Estimated by a model fitted to DFT

With estimated r²SCAN+rVV10, we obtain for P63/mmc Tb(0001) on I4/mmm TaNi2(001) a W_sep of 3.9 J/m^2.
With estimated r²SCAN+rVV10, we obtain for hexagonal Ti(10-10)/tetragonal Ta5Si3(211) a W_sep of 4.5 J/m^2.